Approximate values: calculated results with some random noise added.

The predicted segregation energy per defect for the Ir Σ19(331) GB with O_i at site 1, using approximate r2SCAN (VASP, on a learned potential's structure, cutoff ev: 450, mesh ang: 32), is -2.1 eV.
Within approximate r²SCAN, the transition level above valence band (+1/0) for a Ti atom occupying a Hf lattice site complexed with an Y atom occupying a Hf lattice site in ferroelectric orthorhombic HfO2 (remark: the host may rearrange around Ti_Hf–Y_Hf(+1)) comes to 0.45 eV.
The predicted segregation energy from the bulk for Si-site Se at the junction of amorphous Ti0.50(Si,Ge)0.50 with Si0.5Ge0.5 (sample no. 2, layer 4, site no. 1, local environment: 1 Ge, 3 Si), using approximate r2SCAN (VASP, relaxed), is about -0.18 eV.
Result for a Cl atom occupying a Te lattice site complexed with a Ga atom occupying a Cd lattice site in CdTe, approximate HSE level, binding energy (positive if they attract) (between neutral defects): about 0.9 eV.
Density functional theory with approximate HSE puts the binding energy (positive if they attract) (between neutral defects) for Lu on Hf's site next to Y on Hf's site in monoclinic HfO2 (P21/c) at about 1.06 eV.
[approximate HSE] The binding energy (positive if they attract) (Ge_Al(-3) + Mg_Al(-1) → Ge_Al–Mg_Al(-4)) for a Ge atom occupying an Al lattice site complexed with a Mg atom occupying an Al lattice site in α-Al2O3 (R-3c) (remark: some electrons of Ge_Al–Mg_Al(-4) may be the host's own; some electrons of Ge_Al(-3) may be the host's own) is -0.99 eV.
Approximate r²SCAN predicts the activation energy of diffusion for V(Ag)-mediated Al(Ag) diffusion in Ag to be 1.3 eV.
As for a vertical BiOBr/MoTe2 heterostructure of monolayers, the electron barrier from the lower sheet into the upper with approximate r2SCAN+rVV10 with HSE06 band edges comes out at -1.20 eV.
In approximate r2SCAN+rVV10 with HSE06 band edges, the electron barrier from the lower sheet into the upper associated with a vertical HfSe3/SnS2 heterostructure of monolayers is 0.36 eV.
For Im-3m Nb(110) on Cc Cu2SiSe3(010) (remark: this method failed a lab check: a barrier's change between two metals on one substrate), the approximate r2SCAN+rVV10 with HSE06 band edges electron barrier is about 0.41 eV.
